Estimates for ideal, clean interfaces

When the Pnma SrRuO3(100)/R3c BiAlO3(11-20) interface is calculated with estimated r2SCAN+rVV10 (remark: this method failed a lab check: work of separation), the work of separation is 3.44 J m⁻². When the Fm-3m Ac(111)/I4/mmm Ba2ZnN2(101) interface is calculated with estimated r2SCAN+rVV10 (remark: this method failed a lab check: work of separation), the work of separation is 1.19 J m⁻². We ran estimated r2SCAN+rVV10 on the P213 PdGa(111)/Cmcm TiSi2(010) interface and found that its work of separation is 3.29 J m⁻². When the Fm-3m Ni(111)/Cmcm NbB(001) interface is calculated with estimated r2SCAN+rVV10, the work of separation is 4.3 J m⁻². We ran estimated r2SCAN+rVV10 on the Fm-3m ScS(100)/Fm-3m Al(100) interface and found that its work of separation is 1.15 J m⁻². We ran estimated r2SCAN+rVV10 on the P3121 IrGe4(10-10)/Cmc21 MoP2(010) interface and found that its work of separation is 1.6 J m⁻². We ran estimated r2SCAN+rVV10 on Fm-3m Au(110) on Fm-3m Cs2TeCl6(110) (remark: this method failed a lab check: work of separation) and found that its work of separation is 0.39 J m⁻². When the Pm-3m SrZrO3(100)/R-3m KYS2(10-14) interface is calculated with estimated r2SCAN+rVV10, the work of separation is 1.48 J m⁻². We ran estimated r2SCAN+rVV10 on the Pnma NdGaO3(100)/Pbca HfO2(010) interface and found that its work of separation is 2.63 J m⁻². We ran estimated r2SCAN+rVV10 on the Cmcm CaAg(001)/P6/mmm LaCu2(10-11) interface and found that its work of separation is 1.61 J m⁻². We ran estimated r2SCAN+rVV10 on the I4/mmm TaNi2(112)/I-42m Cu2ZnGeS4(110) interface (remark: this method failed a lab check: work of separation) and found that its work of separation is 2.42 J m⁻². When the Cmcm SrSn(111)/P63/mmc InGaO3(10-12) interface is calculated with estimated r2SCAN+rVV10 (remark: this method failed a lab check: work of separation), the work of separation is 1.51 J m⁻².